Task: estimate the ML-r2SCAN result for RuPd2Ga3 (space group P-3m1).
Answer: lowest plasma frequency 4.5 eV

Q: What does ML-r2SCAN give for Ni2Mo2AsP3 (space group P63/mmc)?
A: The lowest plasma frequency is 2.7 eV.

Task: estimate the ML-r2SCAN result for VNiO14 (space group P4/mmm).
Answer: lowest plasma frequency 0.4 eV

Q: What does ML-r2SCAN give for ordered Hf0.5Zr0.5Ni3 (space group P63/mmc)?
A: The lowest plasma frequency is 2.3 eV.

Q: What does ML-r2SCAN give for Zr12Ti2Ni9BAu4 (space group P2/m)?
A: The lowest plasma frequency is 1.5 eV.

Q: What does ML-r2SCAN give for Y8PSe4S3 (space group R-3m)?
A: The lowest plasma frequency is 2.6 eV.

Q: What does ML-r2SCAN give for V2In3AuN4 (space group P21/c)?
A: The lowest plasma frequency is 1.2 eV.

Q: What does ML-r2SCAN give for Hf4Ge2O (space group C2/m)?
A: The lowest plasma frequency is 2.6 eV.